Estimates, from a fitted model

# ML-estimated Debye temperature θ_D [K]
Co2InMn is 307
NaNi2Sb2Zn is 249
Hf0.99Zr0.01 is 246
Ca3Cr2O12Sn3 is 535
KAu3S2 is 111
Mg2.98Y0.02Sb2 is 226
SmOsP is 297
As3YZn3 is 303
Tm0.8Lu0.2BiPd is 206
Ir0.58Rh0.36O0.25Se1.75 (space group Pa-3) is 246
Ni2O7Os2 is 469
Ni0.6552Mn0.2548Se2 is 279
Co5La2O4 is 360
Co0.92Zn0.08S is 367
CuYb2S2.92Te1.08 is 215
B2CCeCo2 (space group I4/mmm) is 498
CoErGa2 is 303
InMo6Ni6 is 376
Cu3LiO12Ru4 is 516
Ho6Ni7P16 is 389
C2La3N3Ni2 is 329
Cu3Hf4KO12 is 452
PrPt4C4 is 266
NbNi6Ti is 457
As2FeRbSn is 193
In3PdSr is 209
NaSb2Sn2 (space group R-3m) is 172
InNiSi is 353
Cu4LaP12 is 460
Re7Si6Tb4 is 338
Pd0.92Pt0.08Br2 is 129
Ge5Mn6SiTm (space group P6/mmm) is 471